# Surrogate-model predictions (not simulated directly)

We ran ML-r2SCAN+rVV10 on AgMn2GaSe4 (space group I-42m) (remark: without LO-TO splitting) and found that its ω_max(Γ) is 248 cm⁻¹.
We ran ML-r2SCAN+rVV10 on Al1 Cs14 Cu1 Ni21 S28 Te2 (space group P2₁) (remark: without LO-TO splitting) and found that its ω_max(Γ) is 437 cm⁻¹.
We ran ML-r2SCAN+U on Se4 V1 Zr1 (space group I4₁md) (remark: without LO-TO splitting) and found that its ω_max(Γ) is 278 cm⁻¹.
When Cr2 Hf1 O8 Te1 (space group Cmmm) is calculated with ML-r2SCAN+U (remark: without LO-TO splitting), the ω_max(Γ) is 800 cm⁻¹.